Estimates for ideal, clean interfaces

According to ML-estimated r²SCAN+rVV10, orthorhombic Pd$_3$S(001) grown on hexagonal CdSe(11$\bar{2}$0) (remark: this method failed a lab check: work of separation) has a work of separation of 1.22 J/m².
According to ML-estimated r²SCAN+rVV10, bcc V(110) grown on cubic CaO(100) (remark: this method failed a lab check: work of separation) has a work of separation of 1.43 J/m².
At the ML-estimated r²SCAN+rVV10 level, Pm-3m SrMg(111) on P6/mmm CoSn(20-21) shows a work of separation of 1.91 J/m².
At the ML-estimated r²SCAN+rVV10 level, cubic BaSnO$_3$(110) grown on rhombohedral RbYS$_2$(10$\bar{1}$4) shows a work of separation of 0.84 J/m².
At the ML-estimated r²SCAN+rVV10 level, P6/mmm TaB2(10-12) on Pm-3m YbIn(111) shows a work of separation of 2.78 J/m².
At the ML-estimated r²SCAN+rVV10 level, Fm-3m ZrN(100) on P63/mmc AuSn(10-11) shows a work of separation of 1.62 J/m².
According to ML-estimated r²SCAN+rVV10, hexagonal Y$_5$Ge$_3$(0001) grown on rhombohedral RbDyS$_2$(0001) (remark: this method failed a lab check: work of separation) has a work of separation of 1.08 J/m².
At the ML-estimated r²SCAN+rVV10 level, Cd(0001) on a SiO$_2$(110) (rutile type) substrate (remark: this method failed a lab check: a work of adhesion's change between two substrates) shows a work of separation of 0.55 J/m².